ML-r²SCAN+rVV10 gives Ba1 S4 Sc2 in Cmcm, orthorhombic an incompressibility of 75 GPa.
an ML model of the study of adsorption in HSE06 (starting from r²SCAN's structures) gives a (010) slab of Pr1 Si2 Tc4 in Cmmm, orthorhombic a HSE06 adsorption energy of Cl of -2.4 eV.
ML-DFT-r2SCAN gives Zn6TeAu7 in C2/m a plasma frequency of 5.6 eV.
ML-r²SCAN+rVV10 gives neutral v_P in P1 Se3 Sr1 in P21/c, monoclinic (P-rich) a formation energy of 2.8 eV.